Surrogate-model predictions

## Fd-3m C(111) on top of I-42d SiO2(101)
ML-predicted r2SCAN+rVV10 results
work of separation: 2.53 J/m²